formula	symmetry	system	theory	remark	result
CrCuP$_{2}$S$_{6}$ homobilayer	-	-	ML-r2SCAN+rVV10	this method failed a lab check	W$_{sep}$ 0.268 J m⁻²
KHoS$_{2}$(10-14)/calcium titanate (001)	-	-	ML-r2SCAN+rVV10	this method failed a lab check	ideal work of separation 0.87 J m⁻²
film of YPt$_{2}$ on zinc sulfide (110)	-	-	ML-r2SCAN with HSE06 band edges	this method failed a lab check	φ$_{Bn}$ 1.23 eV
Ga4GeSb2Te	I-42m	C on Sb's site	ML-DD-RSH-CAM	further charges may be stable	transition level ε(0/−) measured from the VBM 0.00 eV
I41/a SrWO4(101) on Pm-3m BaZrO3(110)	-	-	ML-r2SCAN+rVV10	this method failed a lab check	ideal work of separation 0.95 J m⁻²
amorphous Al$_{2}$O$_{3}$-GeO$_{2}$ (molar ratio 39.9:60.1)	-	-	ML-r2SCAN+rVV10	a learned potential made the glass	density (d) 3.81 g/cm³
amorphous Si91Au9 oxide	-	-	ML-r2SCAN	a learned potential made the glass	form. energy -2.78 eV atom⁻¹
ScZn$_{3}$As$_{3}$	P6$_{3}$mc	-	ML-r2SCAN	-	enthalpy of formation -0.58 eV atom⁻¹
Ca$_{3}$Ga$_{4}$Fe$_{3}$Ni$_{4}$I$_{3}$O$_{16}$	C2/m	-	ML-r2SCAN+U and HSE06	-	static dielectric constant ε$_{0}$ 11.6
La$_{x}$Y$_{1-x}$ScO$_{3}$ (x = 0.5)–sodium antimonate heterointerface, strained to LaGaO$_{3}$ (001)	-	-	an ML model of a dielectric-dependent hybrid + SOC	this method failed a lab check	valence-band edge of La$_{0.5}$Y$_{0.5}$ScO$_{3}$ above that of NaSbO$_{3}$ 0.86 eV
Ba$_{3}$WO$_{5}$Cl$_{2}$	Cmcm	-	ML-r2SCANh	without LO-TO splitting	highest optical phonon frequency at Γ 913 cm⁻¹
Fe$_{6}$SiAu$_{2}$(112) surface	Immm	-	ML-r2SCAN	-	E$_{vac}$ − E$_{F}$ 4.66 eV